Compound & Method & Remark & Electron barrier [eV] \\
\hline
BiOCl monolayer supported on IrO2(110) & ML-r2SCAN+rVV10 with HSE06 band edges & this method failed a lab check & 0.3 \\
h-BN monolayer supported on PdBi2 & ML-r2SCAN+rVV10 with HSE06 band edges & this method failed a lab check & 2.5 \\
monolayer PtS2 on Ta(111) & ML-r2SCAN+rVV10 with HSE06 band edges & this method failed a lab check & 2.1 \\
MoSi2N4 monolayer supported on Ru(10-10) & ML-r2SCAN+rVV10 with HSE06 band edges & this method failed a lab check & 0.1 \\
ZrS2 monolayer supported on Ga(010) & ML-r2SCAN+rVV10 with HSE06 band edges & this method failed a lab check & 0.4 \\
PtTe2 monolayer supported on Ru(0001) & ML-r2SCAN+rVV10 with HSE06 band edges & this method failed a lab check & 1.0 \\
monolayer GaSe on Ru(11-20) & ML-r2SCAN+rVV10 with HSE06 band edges & this method failed a lab check & 1.0 \\
PtSe2 monolayer supported on TaC(100) & ML-r2SCAN+rVV10 with HSE06 band edges & this method failed a lab check & 0.6 \\
GeSe monolayer supported on Sn(101) & ML-r2SCAN+rVV10 with HSE06 band edges & this method failed a lab check & 0.9 \\
SnSe2 monolayer supported on PdBi2 & ML-r2SCAN+rVV10 with HSE06 band edges & this method failed a lab check & 0.1 \\
WS2 monolayer supported on HfTe2 & ML-r2SCAN+rVV10 with HSE06 band edges & this method failed a lab check & 1.1 \\
monolayer SnS on RuAl(110) & ML-r2SCAN+rVV10 with HSE06 band edges & this method failed a lab check & 0.9 \\
PtTe2 monolayer supported on Au(110) & ML-r2SCAN+rVV10 with HSE06 band edges & this method failed a lab check & 0.7 \\
α-In2Se3 monolayer (octahedral In down) supported on Sc(0001) & ML-r2SCAN+rVV10 with HSE06 band edges & this method failed a lab check & 0.1 \\
monolayer phosphorene on Ru(0001) & ML-r2SCAN+rVV10 with HSE06 band edges & this method failed a lab check & 0.5 \\
PdSe2 monolayer supported on CuZn(110) & ML-r2SCAN+rVV10 with HSE06 band edges & this method failed a lab check & 0.9 \\